Hf2V9Po3Te2 in P42/nbc, (310) surface / ML-r²SCAN / work function: 3.90 eV
CeIr2Zr2 in I4/mmm, (001) surface / ML-r²SCAN / work function: 3.02 eV
Ti10Sn3As3 in P-62m, (10-10) surface / ML-r²SCAN / work function: 4.41 eV
Ti4MnRu3(001) surface in P4/mmm / ML-r²SCAN / work function: 3.62 eV
DyZr3N2 in Amm2, (211) surface / ML-r²SCAN / work function: 3.24 eV
FeSi3(001) surface in Fmmm / ML-r²SCAN / work function: 4.73 eV
Nb5AgAu3In(100) surface in Pm / ML-r²SCAN / work function: 4.40 eV
Zr6IrSb2(0001) surface in P-62m / ML-r²SCAN / work function: 3.29 eV
W5Ti2 in I4/mmm, (110) surface / ML-r²SCAN / work function: 4.76 eV
CeNi3B2(10-12) surface in P6/mmm / ML-r²SCAN / work function: 3.44 eV
TmCoSi3(131) surface in Cmmm / ML-r²SCAN / work function: 4.13 eV
OsW2Te4 in C2/m, (001) surface / ML-r2SCAN+rVV10 / work function: 4.56 eV
Y2SbSe(100) surface in C2/c / ML-r²SCAN / work function: 3.06 eV
MgIn2Ga(312) surface in P1 / ML-r²SCAN / work function: 3.92 eV
Lu4Ni3Si2PI in P-6m2, (10-10) surface / ML-r²SCAN / work function: 3.64 eV
Y3Au2(110) surface in P4/mbm / ML-r²SCAN / work function: 3.27 eV